Surrogate-model predictions

- cubic Si(100) deposited on B3 BeTe(110): ML-predicted r2SCAN+rVV10 ideal work of separation 1 J m-2
- P63/mmc Ta2GaC(0001) on P63/mcm Hf5Ge3(10-10): ML-predicted r2SCAN+rVV10 ideal work of separation 4.5 J m-2
- trigonal CaZn2As2(10-11) deposited on rhombohedral Sr2NBr(10-14): ML-predicted r2SCAN+rVV10 ideal work of separation 0.9 J m-2
- CsCl-type TiRe(111) deposited on hexagonal Zn(0001): ML-predicted r2SCAN+rVV10 ideal work of separation 3.4 J m-2